Estimates, from a fitted model

For each compound: ML-estimated optical dielectric constant; ML-estimated Debye temperature [kelvin]
Sn2Sb2Te5 | 44.1 168
Sr2TeW2O10 | 3.96 295
InN0.13As0.87 | 11.9 246
Cs2Ni3S4 | 5.3 181
NdAlTl4O5 | 5.4 195
FeGa0.05Sb1.95Te4 | 25.3 160
Li3Sb0.08P0.92 | 6.2 582
B0.96Si0.04 | 8.2 1213
Ce0.9Nd0.1O1.975 | 5.5 447
KZrGaTl4Se6 | 7.6 143
EuHg2P2 | 14.4 193
Ba2Mn2Fe12O22 | 5.2 471
H6Te4Mo3O20 | 3.95 285
RbAg2AsS4 | 5.4 199
Ga2BN3 | 4.82 741
CaY3Cd2Sb5 | 13.3 224
zinc fluosilicate | 1.97 415
Si0.8Sn0.2 | 13.3 441
Na4Cr6Hg3Pd6O20 | 6.5 359
CAs2 | 9.3 291
ZrPCl | 7.2 271
Cl2F12MnNi | 2.52 232
PrAs3O9 | 3.27 387
Sr2.4Ca0.6P14 | 8.0 289
TbCoB5O10 | 3.11 736
Ba2Mg2Co12O22 [R-3m, No. 166] | 5.6 439
Fe0.6Cu0.4Cr2S4 | 11.7 382
HfSeO5 | 3.14 348
Eu4Er6O15 | 3.84 384
platinum monobromide | 8.0 128
MnBi0.23Sb1.77Te4 | 30.0 165
barium aluminum sulfide | 4.20 291